Estimated by a model fitted to DFT

According to surrogate r²SCAN+rVV10, Al3Sc(111) on Li2SiO3(100) (lithium metasilicate structure) (remark: this method failed a lab check: a work of adhesion's change between two substrates) has a work of separation of 0.67 J/m².
At the surrogate r²SCAN+rVV10 level, R-3m NaScO2(10-11) on I-42m Cu2HgSiTe4(103) shows a work of separation of 0.84 J/m².
At the surrogate r²SCAN+rVV10 level, orthorhombic YFeO3(110) grown on rhombohedral NdAlO3(0001) shows a work of separation of 3.15 J/m².
According to surrogate r²SCAN+rVV10, trigonal Sc2C(0001) grown on tetragonal BaWO4(101) (remark: this method failed a lab check: work of separation) has a work of separation of 1.17 J/m².
At the surrogate r²SCAN+rVV10 level, hexagonal YSF(0001) grown on cubic HgF2(111) shows a work of separation of 1.1 J/m².
According to surrogate r²SCAN+rVV10, orthorhombic CaAg(001) grown on cubic ZrB12(100) has a work of separation of 2.35 J/m².
According to surrogate r²SCAN+rVV10, tetragonal Cu2HgSiTe4(110) grown on trigonal Ge2As2Te5(0001) has a work of separation of 0.33 J/m².
According to surrogate r²SCAN+rVV10, cubic TiW(111) [bcc (111)] grown on trigonal Pr2O2Se(01-11) (remark: this method failed a lab check: work of separation) has a work of separation of 1.92 J/m².
According to surrogate r²SCAN+rVV10, the CoAl(110)–BaWO4(001) (scheelite type) interface (remark: this method failed a lab check: a work of adhesion's change between two substrates) has a work of separation of 0.54 J/m².
According to surrogate r²SCAN+rVV10, monoclinic MgWO4(010) grown on monoclinic BiO2(11-1) has a work of separation of 0.54 J/m².
According to surrogate r²SCAN+rVV10, tetragonal Pd4Se(100) grown on trigonal BaSb2O6(10-12) (remark: this method failed a lab check: work of separation) has a work of separation of 1.63 J/m².
According to surrogate r²SCAN+rVV10, the Pb(001)–TiSi-terminated Ti5Si3(10−11) (Mn5Si3 type) interface (remark: this method has passed no lab check, and failed one on pairs that react) has a work of separation of 1.69 J/m².
According to surrogate r²SCAN+rVV10, hexagonal Lu(10-10) grown on cubic Co(100) has a work of separation of 3.67 J/m².
According to surrogate r²SCAN+rVV10, the Mg(0001)–Mg-terminated MgB2(0001) (aluminium diboride type) interface (remark: this method has passed no lab check, and failed one on pairs that react) has a work of separation of 1.48 J/m².
According to surrogate r²SCAN+rVV10, Fm-3m TiN(100) on Pnma CoB(001) has a work of separation of 2.68 J/m².
At the surrogate r²SCAN+rVV10 level, orthorhombic NiSb2(010) grown on orthorhombic Ni3B(001) shows a work of separation of 2.93 J/m².
According to surrogate r²SCAN+rVV10, tetragonal FePt(001) grown on orthorhombic Ag2BaSnS4(010) (remark: this method failed a lab check: work of separation) has a work of separation of 2.39 J/m².
At the surrogate r²SCAN+rVV10 level, cubic LuIr2(111) grown on trigonal V6C5(0001) shows a work of separation of 5.41 J/m².
According to surrogate r²SCAN+rVV10, the Pb(001)–Ti-terminated TiB2(0001) (aluminium diboride type) interface (remark: this method has passed no lab check, and failed one on pairs that react) has a work of separation of 2.75 J/m².
According to surrogate r²SCAN+rVV10, Sr(111) on Li-ended LiAlO2(101) (γ-LiAlO2 structure) (remark: this method failed a lab check: a work of adhesion's change between two substrates) has a work of separation of 0.57 J/m².
According to surrogate r²SCAN+rVV10, cubic Nb3Te(111) grown on tetragonal NbIr(101) has a work of separation of 3.93 J/m².
According to surrogate r²SCAN+rVV10, I4/mmm TiAl3(001) on P4/mmm TiAl(110) has a work of separation of 3.16 J/m².
According to surrogate r²SCAN+rVV10, Pnma Ni2Si(101) on R-3m SnSb2Te4(0001) (remark: this method failed a lab check: work of separation) has a work of separation of 1.28 J/m².
According to surrogate r²SCAN+rVV10, P63/mmc Cd(0001) on P6/mmm YB2(10-10) has a work of separation of 1.94 J/m².
According to surrogate r²SCAN+rVV10, P4/nmm BaZrN2(001) on C2/m SrBi2O4(100) has a work of separation of 0.39 J/m².
At the surrogate r²SCAN+rVV10 level, tetragonal MgGeAs2(001) grown on cubic SrF2(110) shows a work of separation of 0.48 J/m².
At the surrogate r²SCAN+rVV10 level, cubic TiRu(111) grown on cubic MgCu2(111) shows a work of separation of 3.6 J/m².
At the surrogate r²SCAN+rVV10 level, orthorhombic Nb2C(100) grown on cubic HfB12(110) shows a work of separation of 4.73 J/m².
At the surrogate r²SCAN+rVV10 level, cubic YB6(110) grown on orthorhombic YSi(010) shows a work of separation of 2.81 J/m².
According to surrogate r²SCAN+rVV10, orthorhombic Pt3Ge2(100) grown on TaN(11-20) (P-6m2) has a work of separation of 3.29 J/m².
According to surrogate r²SCAN+rVV10, the Au(001)–Ta3N5(110) (pseudobrookite type) interface (remark: this method failed its lab check) has a work of separation of 1.11 J/m².
According to surrogate r²SCAN+rVV10, cubic LiGa(110) grown on tetragonal CuAlTe2(001) (remark: this method failed a lab check: work of separation) has a work of separation of 0.93 J/m².